Task: estimate the ML-r2SCAN+rVV10 result for single-layer GaTe/As (0001).
Answer: unrelaxed work of separation 0.21 J/m²

Task: estimate the ML-r2SCAN+rVV10 result for single-layer MoTe2/Rh (111).
Answer: unrelaxed work of separation 1.68 J/m²

Task: estimate the ML-r2SCAN+rVV10 result for single-layer WSSe (Se side down)/Ru (11-20).
Answer: unrelaxed work of separation 1.43 J/m²

Q: What does ML-r2SCAN+rVV10 give for single-layer GaS/NiTe2?
A: The unrelaxed work of separation is 0.24 J/m².

Q: What does ML-r2SCAN+rVV10 give for monolayer TiS3 on IrO2(110)?
A: The unrelaxed work of separation is 1.40 J/m².

Q: What does ML-r2SCAN+rVV10 give for single-layer WSSe (S side down)/Sn (100)?
A: The unrelaxed work of separation is 0.39 J/m².

Q: What does ML-r2SCAN+rVV10 give for single-layer α-In2Se3 (tetrahedral In down)/VSe2?
A: The unrelaxed work of separation is 0.24 J/m².

Task: estimate the ML-r2SCAN+rVV10 result for single-layer MoS2/Pd (111).
Answer: unrelaxed work of separation 1.46 J/m²

Q: What does ML-r2SCAN+rVV10 give for single-layer phosphorene/Ti (0001)?
A: The unrelaxed work of separation is 5.78 J/m².

Q: What does ML-r2SCAN+rVV10 give for single-layer MoSi2N4/TiC (100)?
A: The unrelaxed work of separation is 0.39 J/m².

Q: What does ML-r2SCAN+rVV10 give for monolayer HfSe2 on Cr(110)?
A: The unrelaxed work of separation is 1.88 J/m².

Task: estimate the ML-r2SCAN+rVV10 result for monolayer SnO on Ir(100).
Answer: unrelaxed work of separation 2.82 J/m²

Q: What does ML-r2SCAN+rVV10 give for monolayer MoSSe (S side down) on NiTe2?
A: The unrelaxed work of separation is 0.30 J/m².

Q: What does ML-r2SCAN+rVV10 give for single-layer SnS2/Mo (110)?
A: The unrelaxed work of separation is 7.72 J/m².

Q: What does ML-r2SCAN+rVV10 give for single-layer MoSe2/CoSi2 (110)?
A: The unrelaxed work of separation is 0.66 J/m².

Q: What does ML-r2SCAN+rVV10 give for single-layer SnS2/ZrN (100)?
A: The unrelaxed work of separation is 2.96 J/m².

Q: What does ML-r2SCAN+rVV10 give for single-layer ZrSe3/Bi (0001)?
A: The unrelaxed work of separation is 0.49 J/m².

Q: What does ML-r2SCAN+rVV10 give for monolayer GeS on 1T-TaSe2?
A: The unrelaxed work of separation is 0.32 J/m².

Task: estimate the ML-r2SCAN+rVV10 result for single-layer ZrS3/TiN (110).
Answer: unrelaxed work of separation 2.94 J/m²

Task: estimate the ML-r2SCAN+rVV10 result for single-layer WS2/Bi (0001).
Answer: unrelaxed work of separation 0.28 J/m²

Q: What does ML-r2SCAN+rVV10 give for single-layer ZrS3/AuIn2 (111)?
A: The unrelaxed work of separation is 0.45 J/m².

Task: estimate the ML-r2SCAN+rVV10 result for single-layer h-BN/Ta2Se.
Answer: unrelaxed work of separation 0.30 J/m²

Task: estimate the ML-r2SCAN+rVV10 result for single-layer SnO/NbS2.
Answer: unrelaxed work of separation 0.30 J/m²

Task: estimate the ML-r2SCAN+rVV10 result for single-layer Sb2Te3/NiAl (110).
Answer: unrelaxed work of separation 1.02 J/m²